Compound & Method & Remark & Result \\
\hline
a-Te$_{0.68}$Se$_{0.13}$S$_{0.1}$Hf$_{0.09}$ & ML-r²SCAN with HSE06's shift & a learned potential made the glass; this method failed a lab check & estimated Tauc gap 0.67 eV \\
β-Al$_{1.25}$In$_{0.25}$Sc$_{0.5}$O$_{3}$/β-Al$_{0.75}$Ga$_{1.25}$O$_{3}$ heterostructure on a (001) β-Ga$_{2}$O$_{3}$ substrate & an ML model of a dielectric-dependent hybrid + SOC & this method failed a lab check & hole barrier from the first layer into the second -0.20 eV \\
amorphous SiO$_{2}$/HfO$_{2}$ with a mixed-oxide dipole layer (75% Ho, 25% Ti) & ML-DFT-r2SCAN & a learned potential made the glass; this method failed a lab check; the HfO2 is largely crystalline & threshold shift -0.246 V \\
HfN/Si(111) & ML-r²SCAN with HSE06 band edges & this method failed a lab check & electron barrier 0.51 eV \\